To the reader: each result here is what a machine-learned model estimates the named functional would give, not a calculation or measurement. Some random noise has been added.

The ML-estimated r2SCAN+rVV10 functional places the work of separation (relaxed separated slabs minus the joined interface, per unit area, with the impurity on its preferred side) for the Pd(001)/B-ended Mo2B(001) (CuAl2 structure) interface with 0.56 ML of B (remark: this method has passed no lab check, and failed one on pairs that react) at 2.84 J/m².
In the case of the IrSn2/SiGe(001) interface with a substitutional Sb atom (remark: an idealized interface), the segregation energy (minimum dopant energy over interface sites minus its energy within the semiconductor) from ML-estimated r2SCAN is -0.5 eV.
For the Ag interstitial and a vacancy left by a missing Si atom side by side in SiC (F-43m), the binding energy (neutral pair relative to its separate neutral parts, positive if bound) at the ML-estimated HSE06 level of theory is 9.0 eV.
The ML-estimated HSE06 functional places the defect-defect binding energy for the 1NN complex of one S atom in place of a host P atom with F on the P sublattice in zinc-blende InP (remark: all defects neutral) at 1.0 eV.
[ML-estimated r2SCAN] The dopant segregation energy (best interface site relative to the semiconductor interior, negative if the interface is preferred) for a single Cr interstitial located at the Si(111)/V3Pt boundary (remark: an idealized interface) is -1.7 eV.
The short answer is that the ML-estimated HSE06 neutral-state binding energy for one Cu atom in place of a host Si atom adjacent to a single S interstitial in silicon is 1.3 eV.
For an overlayer of Pt(001) on berlinite-type GaPO4(01-12) with 5.2e14 atoms/cm² of S at the buried interface (remark: this method failed a lab check: a work of adhesion's change between two substrates), the relaxed work of separation (cost per unit area of detaching the film, with the impurity on the more favourable face) expected from ML-estimated r2SCAN+rVV10 is 0.4 J/m2.
For reference, the ML-estimated HSE06 pair binding strength (energy by which the neutral pair lies below its separate neutral constituents) for substitutional Bi directly beside Mn occupying one Si site in silicon is 1.9 eV.
According to ML-estimated HSE06, the pair binding strength (energy by which the neutral pair lies below its separate neutral constituents) for an interstitial Fe atom paired with one Sc atom in an interstitial position at nearest-neighbour distance in Si equals about 1.4 eV.
In ML-estimated HSE06, the interstitial detachment energy (cost of moving the added interstitial far from the cluster, all species neutral) associated with a cluster of three Sb substituted next to a vacancy in Ge after capturing one O atom in an interstitial position is 0.8 eV.
We consider the Mo_i defect next to F substituting for O in fluorite CeO2 (remark: all defects neutral), for which the ML-estimated HSE06 defect-pair binding energy is 0.24 eV.
Result for one Ta atom in an interstitial position at an interface site in the PdGe/Si(111) stack (remark: an idealized interface), ML-estimated r2SCAN level, interfacial segregation energy: -1.70 eV.
Entry for interstitial Pd at the Si(110) face beneath a layer of RhSi (remark: an idealized interface): ML-estimated r2SCAN segregation energy (best interface site versus semiconductor bulk, negative values favour pile-up) = about -1.61 eV.
